Estimates, from a fitted model

# ML-estimated band gap [eV]; ML-estimated Debye temperature [K]; ML-estimated shear modulus [GPa]
RbCs<sub>2</sub>PO<sub>4</sub> is 5.8 204 12.5
Al<sub>2</sub>Se<sub>1.7</sub>Te<sub>1.3</sub> is 2.7 221 17.4
RbPbBr1.06Cl1.94 is 2.9 139 8.3
Ga<sub>0.4</sub>In<sub>0.6</sub>Se is 1.2 194 18.6
SrV2As2O11 is 2.3 432 39.8
SeSnO is 1.5 249 30.4
Sr<sub>2</sub>RhF<sub>7</sub> is 3.4 326 28.0
K<sub>0.9</sub>Na<sub>0.1</sub>SnAs is 0.71 214 15.8
Fe<sub>0.07</sub>Co<sub>0.93</sub>O is 2.8 499 65
Ge0.98In0.02O is 2.2 351 28.9
NaCr<sub>0.04</sub>Sc<sub>0.96</sub>Se<sub>2</sub>O<sub>6</sub> is 4.3 345 23.6
PrLaS<sub>3</sub> is 2.2 287 34.4
KSiAsSe<sub>5</sub> is 2.0 174 9.7
SrNi<sub>2</sub>Sb<sub>2</sub>S<sub>8</sub> is 1.1 259 21.5
Cs<sub>1.8</sub>K<sub>0.2</sub>AgBiCl<sub>6</sub> is 2.7 160 9.4
In<sub>1.7</sub>Cu<sub>0.3</sub>Te<sub>2.6</sub> is 0.8 173 15.2